| Crystal | Space group | Functional | Result |
|---|---|---|---|
| BiCuO(AsO4) | P-1 | ML-r2SCAN+U | saturation magnetisation μ_0M_s 0.006 T |
| triclinic SrMgMo$_6$S$_8$ | P1 | ML-DFT-HSE06 | predicted direct band gap 1.95 eV |
| orthorhombic La$_4$Pd$_3$Ga | Pmm2 | ML-DFT-r2SCAN | resistivity–mean free path product along the worst axis 36.6 ×10⁻¹⁶ Ω m² |
| orthorhombic Mg$_2$ZnS$_3$ | C222$_1$ | ML-r2SCAN and r2SCAN+rVV10 | ε$_{ion}$ 2.68 |